Approximate values: calculated results with some random noise added.

Modelling MgAl<sub>2</sub>S<sub>4</sub>/BiBrTe bilayer (remark: this method failed a lab check: barrier for holes) with approximate r2SCAN+rVV10 with HSE06 band edges, one finds that the valence band offset ΔE<sub>v</sub> (positive if lower in MgAl<sub>2</sub>S<sub>4</sub>) is 0.06 eV.
For the conduction band offset ΔE<sub>c</sub> (positive if lower in BeSiN<sub>2</sub>) of orthorhombic P(010)/orthorhombic BeSiN<sub>2</sub>(010), approximate r2SCAN+rVV10 with HSE06 band edges yields -3.7 eV.
The binding energy E<sub>b</sub> (B<sub>Si</sub><sup>-1</sup> + C<sub>N</sub><sup>0</sup> → (B<sub>Si</sub>-C<sub>N</sub>)<sup>-1</sup>, energy released on pairing) that approximate r²SCAN assigns to a B–C defect pair (BSi–CN) in β-Si<sub>3</sub>N<sub>4</sub> (P6<sub>3</sub>/m) is about 0.64 eV.
The approximate r²SCAN prediction for the work of adhesion W<sub>ad</sub> for rigid separation of crystalline Ta3TiN4 on amorphous Al2O3 with 4.5 O/nm² between them (remark: a learned potential made the glass) is 4.09 J m-2.
In the case of tetragonal MgGeP<sub>2</sub>(100)/tetragonal CuBSe<sub>2</sub>(101), the conduction band offset ΔE<sub>c</sub> (positive if lower in CuBSe<sub>2</sub>) from approximate r2SCAN+rVV10 with HSE06 band edges is -0.64 eV.
As for magnesium replacing germanium or silicon at the interface between the Ge layer and the Si<sub>0.25</sub>Ge<sub>0.75</sub>(001) substrate (1.59×10¹⁴ cm⁻²) (remark: the alloy is an ordered stand-in), the ΔE<sub>seg</sub> (bulk Ge → interface) with approximate HSE comes out at 0.05 eV.
Our approximate r2SCAN+rVV10 with HSE06 band edges estimate of the n-type Schottky barrier height for the Ta<sub>2</sub>Se/1L phosphorene contact (remark: this method failed a lab check: a barrier's change between two contacts, against spectra) is about 0.4 eV.
Approximate HSE puts the binding energy E<sub>b</sub> (n-type limit, E<sub>F</sub> = E<sub>c</sub>, energy released on pairing) for a Pt–F defect pair (Pt<sub>Si</sub>–F<sub>i</sub>) in Si at 0.97 eV.
For a system consisting of a C–W defect pair (CO–WHf) in m-HfO<sub>2</sub> (remark: C_O–W_Hf can rearrange into a lower defect), the approximate HSE binding energy E<sub>b</sub> (neutral defects, energy released on pairing) is 3.45 eV.
If you need the metastable (+3/+4) charge transition level above the VBM for N substituting for O (NO) in baddeleyite (ZrO<sub>2</sub>), approximate r²SCAN gives 0.88 eV.
The metastable (0/+1) charge transition level below the CBM for an As–P defect pair (AsSi–PSi) in α-quartz SiO<sub>2</sub> (P3<sub>2</sub>21) (remark: the host may rearrange around As_Si–P_Si(0)), according to approximate HSE, is 4.75 eV.
Based on approximate HSE, the migration barrier along [0 0 1] for Sn migration by the vacancy mechanism in TiO2 (P42/mnm, rutile, on Ti's site, paired with a vacancy of Ti, charge -4) is estimated at about 3.02 eV.
Question: For C on O's site next to Y on Zr's site in monoclinic ZrO2 (P21/c), what is the metastable (−3/−2) charge transition level above the VBM in approximate HSE? Answer: 3.18 eV.
The approximate HSE value of the binding energy E<sub>b</sub> (neutral defects, energy released on pairing) for C on O's site next to S on O's site in monoclinic HfO2 (P21/c) (remark: a level of C_O–S_O may be missing) is 2.1 eV.
The metastable (+1/+2) charge transition level below the CBM that approximate HSE assigns to a P–N defect pair (P<sub>C</sub>–N<sub>i</sub>) in 4H-SiC is 2.45 eV.
Within the approximate r2SCAN+rVV10 with HSE06 band edges approximation, the conduction band offset ΔE<sub>c</sub> (positive if lower in Mo<sub>0.5</sub>W<sub>0.5</sub>Se<sub>2</sub>) for WSeTe on Mo0.5W0.5Se2 takes the value about 0.6 eV.
